ML-r2SCAN with HSE06's shift predicts that B-Ti-O glass (cation ratio B:Ti = 96:4) (remark: a learned potential made the glass; this method failed a lab check) has a predicted Tauc gap of 5.63 eV.
ML-hybrid DFT (HSE06) predicts that Hf2TiTaN (No. 123) has a predicted band gap of 0.00 eV.
ML-HSE06 with spin–orbit coupling gives the Hg0.375Zn0.5Cd0.125Te–Zn0.1875Cd0.25Mg0.5625Te heterointerface, pseudomorphic on CdTe(001) (remark: this method failed a lab check) an electron barrier from the first layer into the second of 0.89 eV.
ML-r2SCAN+rVV10 with HSE06 band edges predicts that spinel zinc rhodium oxide (110) with a cubic boron phosphide (110) overlayer has a valence offset (film less substrate) of 0.78 eV.
ML-hybrid DFT (HSE06) gives Bi3InSe6 (No. 160) a predicted band gap of 0.86 eV.
ML-DFT (r2SCAN) predicts that Ca2NiRuO6 (No. 14) has a bulk modulus of 159 GPa.
ML-DFT (r2SCAN) predicts that MgSc4Al6O16 (No. 15) has a predicted band gap of 4.84 eV.
ML-DFT (r2SCAN) gives largely disordered MgCa on amorphous HfO2 (remark: a learned potential made the glass; this method failed a lab check) an effective work function of 3.23 eV.
ML-DFT (r2SCAN) gives the neutral palladium vacancy in MgPd6Zn5 (No. 65) (Pd-rich) a formation energy of 1.73 eV.
ML-DFT (r2SCAN) gives the largely disordered Y3Mo/alumina interface (remark: a learned potential made the glass; this method failed a lab check) an effective work function of 3.27 eV.
ML-r2SCAN+rVV10 gives CdPt2I2Cl2 (No. 12) a hole mass of 1.27 m_e.
ML-DFT (r2SCAN) gives the neutral lanthanum vacancy in La5Mg3C6N7 (No. 186) (La-rich) a formation energy of 3.82 eV.
ML-r2SCAN+rVV10 predicts that PdHfTi2S6 (No. 149) has a bulk modulus of 71 GPa.
ML-r2SCAN+rVV10 predicts that germanium niobium silicon oxide glass (Ge0.38Nb0.36Si0.26O2.18) (remark: a learned potential made the glass) has a density of 3.44 g/cm³.
ML-DFT (r2SCAN) predicts that NaLiCuO2 (P3m1) has a shear modulus of 40.4 GPa.
ML-r2SCAN+rVV10 with HSE06 band edges predicts that substitutional molybdenum on the scandium site in ScAsS3 (No. 62) (in the growth that favours it most) (remark: further charges may be stable) has a formation energy with Fermi level in mid gap of 0.66 eV.
ML-DFT (r2SCAN) gives the neutral nitrogen vacancy in NiTi5N6 (No. 12) (N-rich) a formation energy of 2.10 eV.
ML-r2SCAN+rVV10 gives the (110) MgHgCd2Te4 surface (No. 121) a surface energy of 0.37 J/m2.
ML-DFT (r2SCAN) gives the (103) GdCo3O6 surface (No. 88) an ionization energy of 5.08 eV.
ML-r2SCAN+rVV10 predicts that CuLaTe2 (No. 113) has a formation energy of -1.11 eV/atom.
ML-r2SCAN+rVV10 gives Cs2PtPo2 (Immm) a predicted band gap of 0.77 eV.
ML-r2SCAN+rVV10 gives rhombohedral nickel chloride (0001) with a tetragonal Hf3Ge2(110) overlayer (remark: this method failed a lab check) a work of separation of 1.33 J/m².
ML-r2SCAN+rVV10 predicts that Se-Nb-Ge glass (32 at.% Nb and 13 at.% Ge, balance Se) (remark: a learned potential made the glass) has a formation energy of -0.58 eV/atom.
ML-r2SCAN+rVV10 gives Tl(0001) on B-ended ScB2(0001) (aluminium diboride structure) (remark: this method failed a lab check) a work of separation of 2.05 J/m².
ML-r2SCAN with HSE06's shift predicts that amorphous Bi50Nb28La16Al6 oxide (remark: a learned potential made the glass; this method failed a lab check) has a predicted Tauc gap of 3.66 eV.
an ML model of a dielectric-dependent hybrid with spin–orbit coupling gives the silver tantalate–SrGe0.5Sn0.5O3 heterointerface, pseudomorphic on Ba0.5Ca0.5TiO3(001) (remark: this method failed a lab check) a hole barrier from the first layer into the second of 0.92 eV.
ML-DFT (r2SCAN) predicts that Sc3Zn4In2 (No. 12) has a formation energy of -0.43 eV/atom.
ML-GW (G0W0 from r2SCAN) gives NaMgZnGaS4 (No. 82) a predicted band gap of 4.42 eV.
ML-DFT (r2SCAN) predicts that a vanadium nitride/N-terminated diamond(001) stack has an interface energy of 2.28 J/m².
ML-DFT (r2SCAN) gives the (10-11) surface of Ti2GeO2 (P63/mmc) a work function of 4.02 eV.
ML-DD-RSH-CAM gives substitutional manganese on the molybdenum site in BaMo3O10 (No. 14) (remark: further charges may be stable) a transition level above valence band (+1/0) of 1.28 eV.
ML-r2SCAN+rVV10 gives amorphous Sb23Si23S54 (remark: a learned potential made the glass) a Young's modulus of 16.2 GPa.